Estimated by a model fitted to DFT

Crystal	Theory	Remark	Work of separation [J/m²]
Ti3Al(10-10) (P63/mmc)/Ir4Si5(001) (P21/m) junction	estimated r2SCAN+rVV10	-	4.2
WN(0001) (P-6m2)/MgAl2O4(111) (Fd-3m) junction	estimated r2SCAN+rVV10	this method failed a lab check: work of separation	3.1
PaIr3(110) (Pm-3m)/Ni2B(211) (I4/mcm) junction	estimated r2SCAN+rVV10	-	4.5
Fm-3m KF(100) on F-43m NbFeSb(100)	estimated r2SCAN+rVV10	-	0.6
SrTl(110) (Pm-3m)/ZrSiS(001) (P4/nmm) junction	estimated r2SCAN+rVV10	-	1
Cmcm ZrSi2(010) on R-3m CaCN2(01-12)	estimated r2SCAN+rVV10	this method failed a lab check: work of separation	1.5
PbTiO3(100) (Pm-3m)/Th2N2Te(102) (I4/mmm) junction	estimated r2SCAN+rVV10	-	2
YPd3(110) (Pm-3m)/OsSb2(010) (Pnnm) junction	estimated r2SCAN+rVV10	this method failed a lab check: work of separation	2.5